Surrogate-model predictions

Task: estimate the estimated HSE06 result for an extra Co atom between lattice sites paired with the N interstitial at nearest-neighbour distance in diamond-cubic Ge.
Answer: binding energy (positive if they attract) (Fermi level at mid-gap) 0.93 eV

Task: estimate the estimated HSE06 result for the V_O-Cl_i pair in wurtzite ZnO.
Answer: equilibrium binding energy at the valence band's top -0.63 eV

Task: estimate the ML-estimated HSE06 result for the Fe_In-Mg_In complex in bixbyite In2O3.
Answer: energy lowering upon pairing, Fe_In(0) + Mg_In(0) → Fe_In–Mg_In(0) 0.44 eV

Q: What does surrogate HSE06 give for a single La vacancy as a nearest neighbour of Y substituting for Al in rhombohedral LaAlO3?
A: The charge-conserving binding energy for Y_Al(+1) + v_La(0) → Y_Al–v_La(+1) is 1.32 eV.

Task: estimate the ML-estimated HSE06 result for the Zn_Si substitutional defect directly beside Y at a site normally held by Si in alpha-quartz SiO2 (space group P3221).
Answer: fixed-charge binding energy (q = -2) 0.18 eV

Task: estimate the ML-estimated HSE06 result for a vacancy on the Al sublattice as a nearest neighbour of an empty Al lattice site in α-Al2O3 (space group R-3c).
Answer: binding energy (positive if they attract) (v_Al(-2) + v_Al(-2) → v_Al–v_Al(-4)) -0.17 eV

Q: What does ML-predicted HSE06 give for the Mg-on-Si substitution and the As-on-Si substitution on neighbouring sites in 4H-SiC?
A: The binding energy (positive if they attract) (between neutral defects) is 3 eV.

Task: estimate the surrogate HSE06 result for a Na atom at an interstitial site beside a Cu interstitial in cubic diamond (C).
Answer: binding energy (positive if they attract) (Fermi level at mid-gap) -0.02 eV

Q: What does estimated HSE06 give for the first-neighbour pair formed by substitutional Ta on the Hf site and the P-on-O substitution in monoclinic HfO2?
A: The binding energy (positive if they attract) (P_O(+3) + Ta_Hf(+1) → P_O–Ta_Hf(+4)) is -0.37 eV.

Q: What does surrogate HSE06 give for Ti substituting for Ga with substitutional Si on the Ga site as its nearest neighbour in zinc-blende GaP (space group F-43m)?
A: The neutral binding energy is 0.77 eV.

Q: What does surrogate HSE06 give for a B_Zr substitution next to a W_Hf substitution in HfZrO4 (space group Pc) (an ordered alloy)?
A: The binding energy (positive if they attract) (between neutral defects) is 2.92 eV.

Task: estimate the estimated HSE06 result for Mn on Ga's site next to S on N's site in wurtzite GaN (space group P63mc).
Answer: binding energy of the pair in charge state +1 0.48 eV

Q: What does estimated HSE06 give for a single Li interstitial next to the Se-on-O substitution in tetragonal rutile SnO2?
A: The binding energy (positive if they attract) (between neutral defects) is 0.17 eV.

Task: estimate the surrogate HSE06 result for Fe at a site normally held by Mo paired with Ti at a site normally held by Mo at nearest-neighbour distance in bulk 2H-MoS2.
Answer: binding energy (positive if they attract) (Fe_Mo(0) + Ti_Mo(-1) → Fe_Mo–Ti_Mo(-1)) -0.03 eV

Task: estimate the estimated HSE06 result for a nearest-neighbor pair of a C_i interstitial and substitutional Zn on the B sublattice in cubic BN.
Answer: binding energy when E_F lies at the valence band's top 1.47 eV

Q: What does surrogate HSE06 give for the Zr_Si-Fe_i complex in β-Si3N4?
A: The binding energy of the neutral pair is 0.66 eV.

Q: What does surrogate HSE06 give for the C_O-Hf_La complex in hexagonal La2O3?
A: The binding energy (positive if they attract) (C_O(0) + Hf_La(+1) → C_O–Hf_La(+1)) is 0.86 eV.

Task: estimate the surrogate HSE06 result for aluminum at a silicon site next to niobium replacing a zirconium atom in zircon, ZrSiO4.
Answer: pair binding energy (Al_Si(-1) + Nb_Zr(-1) → Al_Si–Nb_Zr(-2)) -0.23 eV

Task: estimate the ML-predicted HSE06 result for the Ca_Ga-Ni_Ga pair in beta-Ga2O3.
Answer: binding energy for Ca_Ga(0) + Ni_Ga(+1) → Ca_Ga–Ni_Ga(+1) 0.59 eV

Q: What does ML-HSE06 give for a F_i interstitial beside C at a Ga site in zinc-blende GaAs?
A: The neutral binding energy is 1.89 eV.

Task: estimate the ML-estimated HSE06 result for substitutional La on the Si site and the F-on-O substitution side by side in hafnon, HfSiO4.
Answer: neutral-state association energy 6.19 eV

Q: What does ML-estimated HSE06 give for a N_O substitution beside As replacing a Mg atom in MgO (space group Fm-3m)?
A: The complex binding energy with E_F at the valence band's top is -0.93 eV.

Q: What does estimated HSE06 give for a B_Sc substitution next to substitutional Sr on the Sc sublattice in cubic Sc2O3?
A: The binding energy with the Fermi level at mid-gap is 0.65 eV.

Task: estimate the estimated HSE06 result for substitutional Ti on the W site adjacent to one Mo atom in place of a host W atom in 2H-WSe2.
Answer: binding energy of the neutral pair -0.09 eV